Machine-learning estimates, not calculations

Zr2Si(211)/PdCu3(110)
functional: ML-r2SCAN+rVV10
work of separation: 3.59 J/m²

Fe(100)/ZrTe3(001)
functional: ML-r2SCAN+rVV10
work of separation: 1.9 J/m²

Pm-3n Mo3Ga(111) on P63/mmc Os(10-10)
functional: ML-r2SCAN+rVV10
work of separation: 5.35 J/m²

P63/mcm Hf5Si3(10-10) on Fm-3m Ir(100)
functional: ML-r2SCAN+rVV10
work of separation: 6.4 J/m²

Fm-3m YB12(110) on P6/mmm MgB2(10-11)
functional: ML-r2SCAN+rVV10
work of separation: 3.21 J/m²

TlAlF4(001)/triclinic HfZrO4(001) [baddeleyite (001)]
functional: ML-r2SCAN+rVV10
work of separation: 0.45 J/m²

Ni3Ge(111)/Al(111)
functional: ML-r2SCAN+rVV10
work of separation: 3.28 J/m²

LuMg(111)/KErTe2(0001)
functional: ML-r2SCAN+rVV10
remark: this method failed a lab check: work of separation
work of separation: 0.74 J/m²

Ru2Si(001)/HfW2(100)
functional: ML-r2SCAN+rVV10
work of separation: 5.37 J/m²

WN(10-10)/TaN(10-11) [P-62m]
functional: ML-r2SCAN+rVV10
work of separation: 2.34 J/m²

Ta5Ge3(110)/TbMg(100)
functional: ML-r2SCAN+rVV10
work of separation: 3.26 J/m²

Fm-3m TbTe(100) on Fd-3m TiW(110) [bcc (110)]
functional: ML-r2SCAN+rVV10
work of separation: 2 J/m²

TbTe(100)/CdZnTe2(100) [zincblende (110)]
functional: ML-r2SCAN+rVV10
remark: this method failed a lab check: work of separation
work of separation: 0.68 J/m²

CuAu(101)/Fe2P-type Pd2Si(0001)
functional: ML-r2SCAN+rVV10
remark: this method has passed no lab check, and failed one on pairs that react
work of separation: 2.58 J/m²

Pb(111)/matlockite-type LaOBr(001)
functional: ML-r2SCAN+rVV10
remark: this method failed a lab check: a work of adhesion's change between two substrates
work of separation: 0.29 J/m²

Ho(10-10)/V6Si5(011)
functional: ML-r2SCAN+rVV10
work of separation: 3.33 J/m²